Learned estimates of DFT results for known or invented materials (not calculations).

monoclinic Tl2NpCeK4Te8 (P2/m, No. 10); ML-DFT (r2SCAN); electrical resistivity at 300 K: 130 μΩ·cm